Predictions of a model fitted to DFT for real and hypothetical materials (not first-principles results).

| crystal | space group | theory | largest thickness coupling k2 [%] |
|---|---|---|---|
| SrCaZnSb2 | Cmc21 | ML-r2SCAN+rVV10 and r2SCAN | 6.11 |
| Zr3Mo8SiO32 | C2, no. 5 | ML-r2SCAN+U and PBEsol+U | 0.59 |
| Cr3Mn4Si3O12I | P-43n, no. 218 | ML-r2SCAN+U and HSE06 | 0.70 |
| SrCaH4 | Cmc2_1, no. 36 | ML-r2SCAN | 6.29 |
| Ba4Ti2Fe2WO13 | P1, no. 1 | ML-r2SCAN+U and HSE06 | 1.36 |
| MnGa2TeSe3 | P1, no. 1 | ML-r2SCAN and HSE06 | 0.23 |
| Mn8VCr3Ga4S24 | P1, no. 1 | ML-r2SCAN+U and HSE06 | 0.40 |
| Fr2Pt2O3 | I2_13, no. 199 | ML-r2SCAN | 0.04 |